These calculated values have been blurred a little, so none is exact.

The approximate r²SCAN+rVV10 result for the work of separation of the Pt(001)–V2O5(001) interface (remark: this method failed a lab check: a work of adhesion's change between two substrates) is about 0.32 J/m².
The transition level above valence band (+2/+1) obtained with approximate HSE06 for a Ca dopant on an Al site neighboring a Si dopant on an Al site (Ca_Al–Si_Al) in α-aluminium oxide is 0.2 eV.
System: interstitial Cl (Cl_i) diffusion in 3C-carborundum (F-43m, No. 216, q=-1) (remark: At the lowest form or the saddle a carrier is only weakly bound, and spreads over much of the supercell); functional: approximate r²SCAN; migration barrier (in all three dimensions): 1.33 eV.
When B for Ge in the film (site 1, with 5 Ti and 1 Ge as neighbours) at a contact of amorphous Ti0.50(Si,Ge)0.50 on Si0.5Ge0.5, sample 13 is treated with approximate HSE06 + spin-orbit coupling, the segregation energy from the bulk is about 0.06 eV.
Next is the C dopant occupying Si site 3 in plane 1 of an amorphous Co0.50Si0.50 contact to Si (3 Co and 2 Si nearest neighbors, sample 4), where approximate HSE06 (VASP, unrelaxed, k points: 2) puts the shift of the electron barrier at 0.1 eV.
The approximate r²SCAN number for the segregation energy per defect of a Σ = 5 (310) coincidence-site-lattice boundary in Mo with S occupying interstitial void 1 in a 2-fold cell is about -2.98 eV.
According to approximate r²SCAN+rVV10 with HSE06 band edges, the conduction offset (film less substrate) for SiO2(101) [P4_12_12]/PbO(100) equals 1.42 eV.
Approximate r²SCAN migration barrier (in all three dimensions) for V_Pt-mediated Sn_Pt diffusion in Pt (platinum): about 1.74 eV.
What does approximate r²SCAN give for the lowest energy found relative to the nearest pair (charge +1, 4.31 Å apart) of a F dopant on an O site neighboring a Ge dopant on a Zr site (F_O–Ge_Zr) in monoclinic zirconium oxide (P2_1/c, No. 14)? about -0.19 eV.
The transition level below conduction band (+1/0) obtained with approximate HSE06 for substitutional Al neighboring substitutional Ge (Al_C–Ge_C) in C (carbon) (Fd-3m, No. 227) is 2.3 eV.
The approximate r²SCAN+rVV10 with HSE06 band edges value of the electron barrier for a Ti2AlN(0001)/As2Te3(100) stack (remark: this method failed a lab check: a barrier's change between two metals on one substrate) is -0.26 eV.
In approximate r²SCAN+rVV10 with HSE06 band edges, the conduction offset (film less substrate) associated with K3OI(100)/Rb2HgO2(110) is about 0.79 eV.
